Estimates for ideal, clean interfaces

the Ni(111)/TaB(101) interface was studied in estimated r2SCAN+rVV10 (remark: this method has passed no lab check, and failed one on pairs that react), where its W$_{sep}$ equals 4.17 J m-2.